Machine-learning estimates, not calculations

ML-estimated r²SCAN+rVV10 run on cubic Laves phase YNi2(111) on a tetragonal FeGa3(111) substrate (remark: this method failed a lab check: work of separation) finished: work of separation = 3.52 J/m²
ML-estimated r²SCAN+rVV10 run on orthorhombic GeAsSe(001) on a wurtzite CuI(11-20) substrate finished: work of separation = 0.19 J/m²
ML-estimated r²SCAN+rVV10 run on cubic ZrN(100) on an orthorhombic Ag2BaSnSe4(001) substrate (remark: this method failed a lab check: work of separation) finished: work of separation = 1.17 J/m²
ML-estimated r²SCAN+rVV10 run on hexagonal WC(11-20) on a monoclinic NbTe2(20-1) substrate finished: work of separation = 1.42 J/m²
ML-estimated r²SCAN+rVV10 run on I41md NbP(103) on Pnma HfSi(210) finished: work of separation = 2.55 J/m²
ML-estimated r²SCAN+rVV10 run on α-Ta(110) on a cubic Mg2Sn(111) substrate (remark: this method failed a lab check: work of separation) finished: work of separation = 1.91 J/m²
ML-estimated r²SCAN+rVV10 run on cubic PtAl(110) on an orthorhombic Mo2C(010) substrate finished: work of separation = 3.63 J/m²
ML-estimated r²SCAN+rVV10 run on I4/mmm Pt2Si(101) on Fm-3m CaS(100) (remark: this method failed a lab check: work of separation) finished: work of separation = 1.03 J/m²
ML-estimated r²SCAN+rVV10 run on trigonal Ag2F(10-10) on a cubic CaS(100) substrate (remark: this method failed a lab check: work of separation) finished: work of separation = 1.21 J/m²
ML-estimated r²SCAN+rVV10 run on Fm-3m TiC(100) on Pa-3 ZnSe2(100) (remark: this method failed a lab check: work of separation) finished: work of separation = 1.17 J/m²
ML-estimated r²SCAN+rVV10 run on monoclinic Sr2Ru3O10(100) on a rhombohedral CdCl2(0001) substrate (remark: this method failed a lab check: work of separation) finished: work of separation = 0.3 J/m²
ML-estimated r²SCAN+rVV10 run on I4/mcm Hf2Si(211) on I-43d Cu15Si4(110) finished: work of separation = 3.61 J/m²